Surrogate-model predictions

| crystal | method | remark | work of interfacial separation [J/m^2] |
|---|---|---|---|
| GaS (0001)/In₆WO₁₂ (123̄1̄) interface | ML-r2SCAN+rVV10 | - | 0.36 |
| MgPdF₆ (011̄2)/AgInS₂ (101) interface | ML-r2SCAN+rVV10 | - | 0.67 |
| ScAl₃ (100)/TiSi₂ (010) [Cmcm] interface | ML-r2SCAN+rVV10 | - | 2.95 |
| ZrB₂ (0001)/TiO₂ (101) [P4₂/mnm] interface | ML-r2SCAN+rVV10 | this method failed a lab check: work of separation | 3.51 |
| CdTe (110)/YF₃ (111) interface | ML-r2SCAN+rVV10 | - | 0.47 |
| hexagonal NbN (101̄2)/Ti₂C (100) interface | ML-r2SCAN+rVV10 | - | 4.19 |
| Rh₂P (111)/Ni₃Ge (110) interface | ML-r2SCAN+rVV10 | - | 4.19 |
| V₃Sb (111)/Sr₂NI (0001) interface | ML-r2SCAN+rVV10 | this method failed a lab check: work of separation | 0.58 |